Estimates for ideal, clean interfaces

When P-6m2 WC(10-10) on F-43m ZnTe(110) is calculated with ML-r2SCAN+rVV10 (remark: this method failed a lab check: work of separation), the work of separation is 1 J/m².

When orthorhombic SrZnO2 (100) with a cubic ScAl3 (111) overlayer is calculated with ML-r2SCAN+rVV10 (remark: this method failed a lab check: work of separation), the work of separation is 1.41 J/m².

We ran ML-r2SCAN+rVV10 on hexagonal NbSi2 (0001) with a cubic SrMg (100) overlayer and found that its work of separation is 2 J/m².

We ran ML-r2SCAN+rVV10 on 6H SiC(0001)A on Fd-3m MgRh2O4(111) and found that its work of separation is 5.33 J/m².

We ran ML-r2SCAN+rVV10 on cubic LaSn3 (110) with a cubic LaTe (100) overlayer and found that its work of separation is 1.13 J/m².

When cubic PbTe (111) with a β-Li3Sb (111) overlayer is calculated with ML-r2SCAN+rVV10, the work of separation is 0.99 J/m².

We ran ML-r2SCAN+rVV10 on hexagonal NbSe2 (0001) with an antifluorite Rh2P (100) overlayer and found that its work of separation is 2.16 J/m².

We ran ML-r2SCAN+rVV10 on Fd-3m Ti2C(110) on Pm-3m ZrRu(110) and found that its work of separation is 3.54 J/m².

When CuAl2-structured Ta2Si (101) covered by TiAl (101) is calculated with ML-r2SCAN+rVV10 (remark: this method has passed no lab check, and failed one on pairs that react), the work of separation is 3.71 J/m².

We ran ML-r2SCAN+rVV10 on cubic ZrO2 (110) with a monoclinic SrBi2O4 (100) overlayer and found that its work of separation is 0.9 J/m².

We ran ML-r2SCAN+rVV10 on orthorhombic CsO (010) with a hexagonal MoSe2 (0001) overlayer and found that its work of separation is 0.42 J/m².

We ran ML-r2SCAN+rVV10 on tetragonal TaRu (101) with a tetragonal MoSi2 (101) overlayer and found that its work of separation is 4.39 J/m².

We ran ML-r2SCAN+rVV10 on TiAl3-type NbGa3 (101) with a monoclinic Cu6Sn5 (100) overlayer and found that its work of separation is 2.37 J/m².

We ran ML-r2SCAN+rVV10 on cubic ErSb (100) with a CuAu-type NbIr (100) overlayer and found that its work of separation is 2.83 J/m².

When rhombohedral NaYS2 (10-14) with a B2 NdZn (100) overlayer is calculated with ML-r2SCAN+rVV10 (remark: this method failed a lab check: work of separation), the work of separation is 1.05 J/m².

When tetragonal CuAu (101) with a NaCl-type TbAs (100) overlayer is calculated with ML-r2SCAN+rVV10, the work of separation is 1.67 J/m².